tetragonal La4In2N (I4/mmm) by ML-r2SCAN+rVV10 => estimated band gap 0.00 eV